Properties predicted by machine learning for known or invented materials (not calculations)

## PtGa₃S₅O in C2/m
ML-r2SCAN and r2SCAN+rVV10 results
static dielectric constant ε_0: 10.9

## LuAl₃B₄O₁₂ in R32
ML-DFT (r2SCAN) results
static dielectric constant ε_0: 10.1

## Mg₄BAsSe₄ in Cm
ML-r2SCAN and r2SCAN+rVV10 results
static dielectric constant ε_0: 7.9

## LuBi2O4Br in P4/mmm
ML-DFT (r2SCAN) results
static dielectric constant ε_0: 23.6

## Mg₄Be₆O₂₅P₆ in P23
ML-DFT (r2SCAN) results
static dielectric constant ε_0: 5.04

## ZnVF₅·2H₂O in Imma
ML-r2SCAN+U and HSE06 results
static dielectric constant ε_0: 6.38

## MoMgLa₂O₆ in Cmmm
ML-r2SCAN, with HSE06's ε∞ results
static dielectric constant ε_0: 30.2

## BeLi₄H₆ in P1̄
ML-r2SCAN and HSE06 results
static dielectric constant ε_0: 8.0